Machine-learning estimates, not calculations

Compound; Space group; Case; Functional; Migration barrier [eV]
SnO; P4/nmm; Br migration by the interstitial mechanism, tetragonal, charge +1; ML-predicted HSE; 0.86